{"formula": "Re(0001) on Ta3N5(110) (pseudobrookite structure)", "xc": "ML-r²SCAN+rVV10 with HSE06 band edges", "barrier height ΦBn [eV]": 0.42}
{"formula": "Bi(0001)/Ca-terminated CaTiO3(010) interface", "xc": "ML-r²SCAN+rVV10 with HSE06 band edges", "barrier height ΦBn [eV]": 2.04}
{"formula": "Na(110)/layered boron nitride-type BN(0001) interface", "xc": "ML-r²SCAN+rVV10 with HSE06 band edges", "barrier height ΦBn [eV]": 1.53}
{"formula": "Pt(111)/KMgF3(110) interface", "xc": "ML-r²SCAN+rVV10 with HSE06 band edges", "barrier height ΦBn [eV]": 4.47}
{"formula": "Cu(111)/YPO4(100) interface", "xc": "ML-r²SCAN+rVV10 with HSE06 band edges", "barrier height ΦBn [eV]": 3.64}
{"formula": "Hf(0001) on GaN(11−20) (wurtzite structure)", "xc": "ML-r²SCAN+rVV10 with HSE06 band edges", "barrier height ΦBn [eV]": 0.83}
{"formula": "CuPd(110) on SrO(110) (rock salt structure)", "xc": "ML-r²SCAN+rVV10 with HSE06 band edges", "barrier height ΦBn [eV]": 2.20}
{"formula": "Zn(0001)/La-terminated La2SiO5(010) interface", "xc": "ML-r²SCAN+rVV10 with HSE06 band edges", "barrier height ΦBn [eV]": 2.29}
{"formula": "Pt(001)/Y2O3(110) interface", "xc": "ML-r²SCAN+rVV10 with HSE06 band edges", "barrier height ΦBn [eV]": 2.96}
{"formula": "AgMg(110)/rutile-type TiO2(101) interface", "xc": "ML-r²SCAN+rVV10 with HSE06 band edges", "barrier height ΦBn [eV]": 0.37}
{"formula": "Au(001)/SrO-terminated SrTiO3(001) interface", "xc": "ML-r²SCAN+rVV10 with HSE06 band edges", "barrier height ΦBn [eV]": 1.93}
{"formula": "Sb(0001)/Ca-terminated CaZrO3(010) interface", "xc": "ML-r²SCAN+rVV10 with HSE06 band edges", "barrier height ΦBn [eV]": 3.28}
{"formula": "Ti(0001)/brookite-type TiO2(001) interface", "xc": "ML-r²SCAN+rVV10 with HSE06 band edges", "barrier height ΦBn [eV]": 0.25}
{"formula": "Sb(0001)/YF3(010) interface", "xc": "ML-r²SCAN+rVV10 with HSE06 band edges", "barrier height ΦBn [eV]": 3.97}
{"formula": "Sb(0001)/MgF2(110) interface", "xc": "ML-r²SCAN+rVV10 with HSE06 band edges", "barrier height ΦBn [eV]": 2.87}
{"formula": "Fe(110) on KTaO3(110) (cubic perovskite structure)", "xc": "ML-r²SCAN+rVV10 with HSE06 band edges", "barrier height ΦBn [eV]": -0.33}